Output of a DFT surrogate (not calculations).

| Formula | Space group | Case | Method | Remark | Result |
|---|---|---|---|---|---|
| InZrF₆ | P1̄ | calculated at 300 K | ML-r²SCAN+U | - | lattice thermal diffusivity 0.69 mm²/s |
| Ag₃Bi₃TiS₈ | R3̄m | - | ML-r²SCAN | - | electron density of states mass 4.6 m_e |
| Ge₃I₄Br₂ | P3̄m1 | - | ML-r²SCAN+rVV10 shifted to the HSE06 gap | - | refractive index at long wavelengths 2.72 |
| Ta₂Cr₃Ga₂Cu₃Ru | Pmmm | - | ML-r²SCAN | - | absorption of a small sphere in water (400 to 700 nm) 10.4 μm²/μm³ |
| Na9Y6ThMo5O24 | P-1 | - | ML-r²SCAN+U | - | bulk over shear modulus 1.84 |
| BaMg₂Au₂ | I4/mmm | - | ML-r²SCAN | - | resistivity times mean free path along worst axis 18.6 ×10⁻¹⁶ Ω m² |
| C₈H₄O₈Ni₂ | P1̄ | - | ML-r²SCAN+rVV10 | - | elastic constant (C33) 66 GPa |
| AgInTe₂ | I4̄2d | missing tellurium atom | ML-HSE06 | further charges may be stable | transition level below conduction band (0/-1) 0.15 eV |
| Nb₃Cu₂Ag₂ | Fmmm | - | ML-r²SCAN | - | reflectance (450 nm) 57.6 % |
| Na₄P₂O₇ | C2/m | - | ML-r²SCAN shifted to the HSE06 gap | - | efficiency of an ideal solar cell 0.5 μm thick by direct absorption 0.0 % |
| Lu₄SnTeSe₂ | P2/m | - | ML-r²SCAN | - | Poisson ratio 0.255 |
| Sr₂Pt₄InAs₃ | P4̄m2 | - | ML-r²SCAN | - | lowest plasma frequency 3.46 eV |